Estimated by a model fitted to DFT

compound	functional	remark	work of separation [J/m^2]
CuAu-type NbIr(100)/trirutile MgSb<sub>2</sub>O<sub>6</sub>(001)	ML-estimated r2SCAN+rVV10	this method failed a lab check: work of separation	4.94
Pbam Y4C5(110) on P21/m PbTi3O7(001)	ML-estimated r2SCAN+rVV10	this method failed a lab check: work of separation	2.25
hexagonal Zr(10-11)/orthorhombic perovskite BaTiO<sub>3</sub>(100)	ML-estimated r2SCAN+rVV10	this method failed a lab check: work of separation	2.92
Fd-3m TiW(111) [bcc (111)] on P6/mmm YbSi2(10-11)	ML-estimated r2SCAN+rVV10	-	3.68
P63/mmc PtSb(10-11) on P4/mmm TaRu(101)	ML-estimated r2SCAN+rVV10	-	3.13
Pnma Ir3Si4(100) on Fd-3m Si(100)	ML-estimated r2SCAN+rVV10	this method failed a lab check: work of separation	3.48
CrB-structured YSi(111)–Na(110) interface	ML-estimated r2SCAN+rVV10	this method has passed no lab check, and failed one on pairs that react	0.83
hexagonal Ru(10-11)/rhombohedral B<sub>13</sub>C<sub>2</sub>(0001)	ML-estimated r2SCAN+rVV10	-	4.89
Re(0001) on Ru-ended RuSi(111) (caesium chloride structure)	ML-estimated r2SCAN+rVV10	this method has passed no lab check, and failed one on pairs that react	4.22
orthorhombic RuB<sub>2</sub>(110)/tetragonal TiAl(110)	ML-estimated r2SCAN+rVV10	-	3.92
cubic ZrRu(100)/tetragonal LaOF(001)	ML-estimated r2SCAN+rVV10	this method failed a lab check: work of separation	1.49
body-centered cubic Li(110)/tetragonal BaHI(001)	ML-estimated r2SCAN+rVV10	this method failed a lab check: work of separation	0.27